# ML estimates for known or invented materials (not simulated directly)

Se₂GeI₆ (Fddd) | ML-HSE | estimated band-gap energy: 1.75 eV
As₂Te₃ (arsenic telluride) (P2₁/c), one arsenic and one tellurium atom with their lattice sites swapped, charge: 0 | ML-r²SCAN+rVV10 | E_f (close antisite pair): 0.56 eV
amorphous germanium-silicon-sulfur (30 at.% Ge, 28 at.% Si and 42 at.% S) | an ML model of a learned potential | specific mass: 2.71 g/cm3
Pt₃MgY₂Si₄ (P4̄m2) | ML-r²SCAN | plasma frequency ωp: 4.72 eV
RbSc3Sn2GeTe2Se7 (P3m1) | ML-r²SCAN+rVV10 | direction-averaged phonon thermal conductivity of the isotopically pure crystal at 300 K from the Boltzmann transport equation with r2SCAN: 1.44 W/m-K
Ba12Tl3AgPt8 (P4mm) | ML-r²SCAN | G-modulus: 15.0 GPa
Pd₁₃Si₂(511) surface (C2/m) | ML-r²SCAN | workfunction: 5.00 eV
SrₓCa₁₋ₓSnO₃ (x = 0.5)/BaTiₓGe₁₋ₓO₃ (x = 0.75) heterojunction on LaAl₀.₇₅Ga₀.₂₅O₃(001) | an ML model of a dielectric-dependent hybrid + SOC (remark: this method failed a lab check) | valence-band offset (first layer minus the second layer): -0.93 eV
Sc12Ni6Al (Im-3) | ML-r²SCAN+rVV10 | G-modulus: 35.1 GPa
Pd (111)/ZrO2-terminated BaZrO₃ (001) interface | ML-r²SCAN+rVV10 with HSE06 band edges | Ec − EF at the interface: 2.37 eV
Ga (gallium) (Fm3̄m), Bi as a dilute alloying solute | ML-r²SCAN | enthalpy of dissolution of the solute from its elemental form: 1.20 eV
TlGaSe₂ (thallium gallium diselenide) (P4̄m2), K-on-Ga substitution (K_Ga), optimal growth conditions for forming the defect | ML-r²SCAN+rVV10 with HSE06 band edges (remark: further charges may be stable) | defect formation enthalpy with the Fermi energy at midgap: 1.76 eV
Al₂CaGeN₄(0001) surface (P3₁21) | ML-r²SCAN | ionization energy: 4.20 eV
C₈H₁₀Br₂N₆O₂Mn (P1̄) | ML-r²SCAN+rVV10 | average electron effective mass: 8.5 m_e
SrRhPtIn (Pmc21) | ML-r²SCAN | E_f: -0.61 eV atom⁻¹
Hf₂Gd₂O₅S₂ (Imm2) | ML-r²SCAN | G-modulus: 64 GPa
Ni₂SeSO₈ (Cmcm), Fe-on-Ni substitution (Fe_Ni) | ML-HSE (remark: further charges may be stable) | (+/0) thermodynamic transition level above the valence band edge: 1.98 eV
ScErCa₃O₆ (I4̄) | ML-PBE0 | total (electronic + ionic) dielectric constant: 24.1
MgSr₂SbO₅Br(101) surface (Pc) | ML-r²SCAN | surface energy per unit area: 0.96 J/m2
Zr₃TiO₈ (I4̄2m), one titanium and one zirconium atom with their lattice sites swapped, charge: 0 | ML-r²SCAN | E_f (close antisite pair): 0.28 eV
Ag₇NaAs₈S₁₆ (P1̄) | ML-HSE | optical permittivity ε_opt: 7.25
In₃O₂F₅ (Pnma) | ML-r²SCAN, quasi-harmonic to first order | r2SCAN-calculated average linear thermal expansivity at T = 300 K: 12.1 ppm/°C
ZnAuPtBa₂(101̄) surface (P2₁/m) | ML-r²SCAN | surface energy per unit area: 0.44 J/m2
ZrCa₆S₈ (Fm3̄m) | ML-r²SCAN | total (electronic + ionic) dielectric constant: 11.8
Ga₂Mg₃Y₂(101̄) surface (C2/m) | an ML model of the study of adsorption in HSE06+D4 (starting from r²SCAN+rVV10's structures) | E_ads of CO (HSE06+D4): -1.78 eV
a-Si₂₃.₈Ca₂₁.₁O₂₇.₅N₂₇.₅ | ML-r²SCAN with HSE06's shift (remark: a learned potential made the glass; this method failed a lab check) | estimated optical band gap (Tauc): 4.61 eV
In₂TaTi(101) surface (P4/mmm) | ML-r²SCAN | workfunction: 4.17 eV
Sc3In6Ni4AgPd2 (I4/mmm) | ML-r²SCAN | G-modulus: 42.2 GPa
SrₓCa₁₋ₓHfO₃ (x = 0.5)/SrₓPb₁₋ₓZrO₃ (x = 0.5) heterojunction on KNbO₃(001) | an ML model of a dielectric-dependent hybrid + SOC (remark: this method failed a lab check) | valence-band offset (first layer minus the second layer): -1.35 eV
amorphous Hf71Si18Ti11 | ML-r²SCAN (remark: a learned potential made the glass; the modulus is about 15% above a fully relaxed glass's) | elastic modulus: 118 GPa
Ti (titanium) (P6₃/mmc), Sr as a dilute alloying solute | ML-r²SCAN | enthalpy of dissolution of the solute from its elemental form: 3.34 eV
Ba₀.₅Sr₀.₅Zr₀.₂₅Sn₀.₇₅O₃/KNbₓSb₁₋ₓO₃ (x = 0.5) heterojunction on GdScO₃(001) | an ML model of a dielectric-dependent hybrid + SOC (remark: this method failed a lab check) | conduction-band offset (second layer minus the first layer): -0.67 eV